Machine-learning estimates, not calculations

monoclinic HfO2, complex formed by interstitial N and interstitial Cu (N(i)–Cu(i)) by ML-HSE (remark: shallow levels aren't counted) → transition level ε(5+/4+) measured from the VBM 0.53 eV
C (No. 227), vacancy-mediated Si diffusion on the C sublattice, diamond-cubic, +2 charge state by estimated HSE → migration barrier 8.49 eV
tetragonal SrTiO3, complex formed by interstitial Mn and As replacing Sr (Mn(i)–As(Sr)) by ML-predicted HSE → association energy (> 0 is attractive) for neutral defects 1.29 eV
SnO (No. 129), migration of the Fe interstitial, tetragonal, neutral by surrogate r²SCAN → migration barrier 0.71 eV
4H-SiC, complex formed by S replacing C and As replacing Si (SC–AsSi) by ML-estimated HSE (remark: shallow levels aren't counted) → transition level ε(2+/+) measured from the VBM 1.52 eV
sinoite (Si2N2O), complex formed by In replacing Si and Al replacing Si (InSi–AlSi) by estimated HSE → association energy (> 0 is attractive) for (Al(Si)–In(Si))[-] formed from Al(Si)[-] + In(Si)[0] 0.29 eV
ZnSe, complex formed by P replacing Zn and Hf replacing Zn (PZn–HfZn) by surrogate HSE (remark: shallow levels aren't counted) → transition level ε(3+/+) measured down from the CBM 1.44 eV
zinc-blende CdTe (F-43m), Ga on Cd's site next to interstitial K by surrogate HSE → association energy (> 0 is attractive) for (Ga(Cd)–K(i))[2+] formed from Ga(Cd)[+] + K(i)[+] -0.27 eV
sapphire (Al2O3), complex formed by interstitial O and an Al-site vacancy (O(i)–V(Al)) by ML-HSE (remark: shallow levels aren't counted) → transition level ε(+/0) measured from the VBM 1.24 eV
baddeleyite (ZrO2), complex formed by Si replacing O and Cl replacing O (SiO–ClO) by ML-predicted HSE → association energy (> 0 is attractive) for (Cl(O)–Si(O))[-] formed from Cl(O)[+] + Si(O)[2-] 0.79 eV
wurtzite GaN (P63mc), Re on Ga's site next to Y on Ga's site by ML-HSE (remark: shallow levels aren't counted) → transition level ε(0/-) measured from the VBM 3.03 eV
CaF2 (No. 225), complex formed by interstitial Na and Sc replacing Ca (Na(i)–Sc(Ca)) by surrogate HSE → association energy (> 0 is attractive) for (Sc(Ca)–Na(i))[+] formed from Sc(Ca)[0] + Na(i)[+] 0.36 eV
HfZrO4 (Pc), Zr on Hf's site next to a vacancy of O, an ordered alloy by ML-predicted HSE (remark: shallow levels aren't counted) → transition level ε(2-/3-) measured from the VBM 5.31 eV
beta-Si3N4, complex formed by La replacing Si and Cd replacing Si (LaSi–CdSi) by estimated HSE → association energy (> 0 is attractive) for (Cd(Si)–La(Si))[2-] formed from Cd(Si)[-] + La(Si)[-] 0.11 eV
BAs (F-43m), Re migration by the vacancy mechanism, zinc-blende, on B's site, paired with a vacancy of B, charge 0 by surrogate HSE → migration barrier 3.74 eV
Si, complex formed by interstitial Cr and a substitutional Bi dopant (Cr(i)–Bi(Si)) by ML-estimated HSE → association energy (> 0 is attractive) for (Bi(Si)–Cr(i))[+] formed from Bi(Si)[0] + Cr(i)[+] 0.26 eV